Properties predicted by machine learning for real and hypothetical materials (not simulated directly):

We ran ML-r²SCAN on GaCoIrSn (F-43m) and found that its imaginary part of the interband dielectric function at 1.25 eV is 12.4. We ran ML-r²SCAN on Mg18Al2FeSn3 (Cmmm, #65) and found that its imaginary part of the interband dielectric function at 1.25 eV is 51.2.